compound	method	remark	hole barrier from the first layer into the second [eV]
β-Al1.5Ga0.5O3/β-AlGaO3 heterojunction (substrate: β-Al1.5Ga0.5O3(010))	an ML model of a dielectric-dependent hybrid + SOC	this method failed a lab check	-0.13
β-In0.25Ga1.75O3/β-Al0.25In0.25Ga1.5O3 on β-AlIn0.25Ga0.75O3(010)	an ML model of a dielectric-dependent hybrid + SOC	this method failed a lab check	-0.04